# Approximate values from a learned model for materials that may not exist

Calculations on Bi2S3 in R-3c, rhombohedral with ML-HSE06 yield a high-frequency relative permittivity of 11.6.

With ML-r²SCAN+U, we obtain for KCeMnWO6 in R3m a CBM effective mass of 6.0 mₑ.